Compound, Theory, Remark, Result
P63/mmc MoS2(0001) on Fm-3m PbSe(110), ML-r2SCAN+rVV10 with HSE06 band edges, -, ΔEv (MoS₂ relative to PbSe) -0.86 eV
tetragonal Ba₂ZrO₄(110) with a cubic ZrO₂(110) overlayer, ML-r2SCAN+rVV10 with HSE06 band edges, -, ΔEv (ZrO₂ relative to Ba₂ZrO₄) -0.30 eV
orthorhombic AlGaN₂(010) [wurtzite (10-10)] with a cubic ZnS(110) overlayer, ML-r2SCAN+rVV10 with HSE06 band edges, -, ΔEv (ZnS relative to AlGaN₂) 0.66 eV
hexagonal PbI₂(0001) [4H polytype] with a tetragonal Ba₂OTe(001) overlayer, ML-r2SCAN+rVV10 with HSE06 band edges, -, ΔEv (Ba₂OTe relative to PbI₂) 1.95 eV
"tetragonal BiOF(001) with a trigonal La₂O₂S(0001) overlayer, lattice match 2", ML-r2SCAN+rVV10 with HSE06 band edges, -, ΔEv (La₂O₂S relative to BiOF) 1.65 eV
"cubic Si(110) with a cubic CaO(100) overlayer, lattice match 4", ML-r2SCAN+rVV10 with HSE06 band edges, -, ΔEv (CaO relative to Si) -2.84 eV
F-43m ZnS(110) on R-3m B6As(0001), ML-r2SCAN+rVV10 with HSE06 band edges, -, ΔEv (ZnS relative to B₆As) -0.48 eV
cubic BaO(100) with a cubic LiCl(100) overlayer, ML-r2SCAN+rVV10 with HSE06 band edges, -, ΔEv (LiCl relative to BaO) -2.11 eV
cubic LuN(100) with a cubic NbFeSb(110) overlayer, ML-r2SCAN+rVV10 with HSE06 band edges, -, ΔEv (NbFeSb relative to LuN) 0.40 eV
monoclinic InGa₃N₄(010) [wurtzite (11-20)] with a cubic PbS(100) overlayer, ML-r2SCAN+rVV10 with HSE06 band edges, -, ΔEv (PbS relative to InGa₃N₄) 1.11 eV
orthorhombic Sr₂Ta₂O₇(010) with a cubic GaP(100) overlayer, ML-r2SCAN+rVV10 with HSE06 band edges, -, ΔEv (GaP relative to Sr₂Ta₂O₇) 3.57 eV
rhombohedral YOF(0001) with a tetragonal Sr₂TiO₄(001) overlayer, ML-r2SCAN+rVV10 with HSE06 band edges, -, ΔEv (Sr₂TiO₄ relative to YOF) 2.29 eV
rhombohedral Ga₂O₃(011̄2) with a GaSe(0001) [P6̄m2] overlayer, ML-r2SCAN+rVV10 with HSE06 band edges, -, ΔEv (GaSe relative to Ga₂O₃) 2.34 eV
"Fm-3m PbSe(110) on P-3m1 BaMg2P2(0001), fit 2", ML-r2SCAN+rVV10 with HSE06 band edges, -, ΔEv (PbSe relative to BaMg₂P₂) 0.28 eV
rhombohedral KYS₂(0001) with a hexagonal SrIn₂P₂(0001) overlayer, ML-r2SCAN+rVV10 with HSE06 band edges, -, ΔEv (SrIn₂P₂ relative to KYS₂) 0.18 eV
P63mc CdSe(0001)A on I-4 BAsO4(100), ML-r2SCAN+rVV10 with HSE06 band edges, -, ΔEv (CdSe relative to BAsO₄) 4.90 eV
tetragonal ZnF₂(100) with a cubic Dy₂O₃(110) overlayer, ML-r2SCAN+rVV10 with HSE06 band edges, 4f levels left out, ΔEv (Dy₂O₃ relative to ZnF₂) 2.04 eV
cubic SiGe(110) with a tetragonal ZrO₂(001) overlayer, ML-r2SCAN+rVV10 with HSE06 band edges, -, ΔEv (ZrO₂ relative to SiGe) -4.52 eV
"I4/mmm BaO2(001) on P4mm BaTiO3(110), fit 3", ML-r2SCAN+rVV10 with HSE06 band edges, -, ΔEv (BaO₂ relative to BaTiO₃) 0.93 eV
Im-3 IrAs3(100) on I-42d CuGaTe2(110), ML-r2SCAN+rVV10 with HSE06 band edges, -, ΔEv (IrAs₃ relative to CuGaTe₂) 0.79 eV
"tetragonal Si₃Ge(112) [diamond structure (110)] with a hexagonal ZnO(112̄0) overlayer, lattice match 4", ML-r2SCAN+rVV10 with HSE06 band edges, -, ΔEv (ZnO relative to Si₃Ge) -2.32 eV
tetragonal AgGaS₂(101) with a tetragonal SrHBr(001) overlayer, ML-r2SCAN+rVV10 with HSE06 band edges, -, ΔEv (SrHBr relative to AgGaS₂) -0.92 eV
"Pnma Ca2GeO4(010) on P63/mmc MoSe2(0001), fit 2", ML-r2SCAN+rVV10 with HSE06 band edges, -, ΔEv (Ca₂GeO₄ relative to MoSe₂) -1.51 eV
Pnma SrSnO3(010) on I4/mcm RbN3(001), ML-r2SCAN+rVV10 with HSE06 band edges, -, ΔEv (SrSnO₃ relative to RbN₃) -0.51 eV